Source of all values: a machine-learned model estimating the named method's output, not calculations or measurements. Some random noise has been added.

In the ML-estimated HSE06 description of substitutional Mn on the Si site next to the Mn interstitial in SiGe, the neutral binding energy (referenced to the two isolated neutral defects, positive if pairing is favoured) is about 2.6 eV.
System: the defect in silicon made by adding a single S interstitial to a complex of one vacancy and two Ga on adjoining lattice sites (remark: all defects neutral); functional: ML-estimated HSE06; incremental interstitial binding energy: 5.8 eV.
This section concerns Cl occupying one Ge site with substitutional Te on the Ge site as its nearest neighbour in germanium, whose neutral-pair binding energy in ML-estimated HSE06 is 1.85 eV.
The ML-estimated HSE06 data give the binding energy (cost of moving the two defects far apart, all species neutral) for the first-neighbour pair formed by one S atom in place of a host Ge atom and Nb at a site normally held by Ge in SiGe, ordered as zinc blende (the real alloy is random) as about 0.7 eV.
For a system consisting of a single Ti interstitial held at a complex of one vacancy and one Te on adjoining lattice sites in germanium, the ML-estimated HSE06 trap binding energy (last interstitial only, all species neutral, positive if trapped) is 2.64 eV.
Evaluating the neutral-pair binding energy for one Ti atom in an interstitial position paired with the Cl interstitial at nearest-neighbour distance in Ge (Fd-3m) with ML-estimated HSE06 gives 0.70 eV.
